Estimates for ideal, clean interfaces

| Crystal | Method | Interfacial work of separation [J m⁻²] |
|---|---|---|
| Pa-3 PdAs2(100) on P63/mmc NiSb(10-11) | ML-r2SCAN+rVV10 | 1.97 |
| Fm-3m HfC(100) on R-3m HgIn(01-12) | ML-r2SCAN+rVV10 | 1.3 |